Output of a DFT surrogate for possibly hypothetical materials (not calculations)

With ML-r²SCAN, we obtain for the WFePt₆ (010) surface (C2/m) a work function Φ of 5.05 eV.
Calculations on melt-quenched amorphous As₂₇Ge₃₀S₂₈Se₁₅ with ML-r2SCAN+rVV10 (remark: a learned potential made the glass) yield a formation energy of -0.10 eV atom⁻¹.
Calculations on the BaCO₃ (210) surface (P4mm) with ML-RPBE yield a ΔE_OH* (RPBE) of 1.63 eV.
With ML-r²SCAN, we obtain for the Ag₂Ir₄ZnGe₃ (112) surface (P4̄m2) a surface formation energy of 1.35 J/m².
With ML-r2SCAN+U, we obtain for SrCo₂O₄ (Pmmn) a shear modulus of elasticity of 75 GPa.
Calculations on a neutral missing O atom (VO) in Sr₂GeO₄ (Pna2₁) (O-rich conditions) with ML-r²SCAN yield an E_f of 4.05 eV.
With ML-r²SCAN, we obtain for the (11-20) surface of Ti2CuN (P63/mmc) a surface formation energy of 1.94 J/m².
With ML-r²SCAN, we obtain for NbNi₉Sc₂ (P4/mmm) an intraband plasma frequency of 2.70 eV.
With ML-r²SCAN, we obtain for the Mo₃Ga/Si(100) metal-semiconductor junction, with segregated As an interfacial energy γ of 1.19 J/m².
With ML-r²SCAN, we obtain for the ZrSi₂/CdZnTe₂(110) metal-semiconductor junction an interfacial energy γ of 0.53 J/m².
Calculations on UPuI₆ (R3̄) with ML-HSE yield an estimated bandgap of 1.77 eV.
With ML-r2SCAN+rVV10, we obtain for the HfSiS/1L PtSe₂ junction a work of separation without relaxation of 0.30 J/m².
With ML-r2SCAN+rVV10, we obtain for the BaO (210) surface (Fm3̄m) an ionisation energy of 3.09 eV.
With ML-HSE, we obtain for Y2V3Pd3O16 (C2/m) an estimated bandgap of 0.19 eV.
With ML-r²SCAN, we obtain for Ba₃Mg₂WC₂O₁₂ (I4₁/acd) a ΔE_f of -2.60 eV atom⁻¹.
Calculations on amorphous Si79Al17La4 oxide with ML-r²SCAN (remark: a learned potential made the glass) yield a formation energy of -2.98 eV atom⁻¹.